Values estimated by a neural network for materials that may not exist (not calculations)

When amorphous Y-Ga-Ti-O (cation ratio Y:Ga:Ti = 91:5:4) is calculated with ML-r2SCAN (remark: a learned potential made the glass), the static relative permittivity εr is 18.4.